Surrogate-model predictions

- bixbyite In2O3 in Ia-3, Si_O substitution beside Ca on the In site: ML-predicted HSE06 binding energy when E_F lies at mid-gap 3.47 eV
- wurtzite GaN in P63mc, Y-on-Ga substitution with a single Mn interstitial as its nearest neighbour: ML-predicted HSE06 complex binding energy for total charge +2 0.23 eV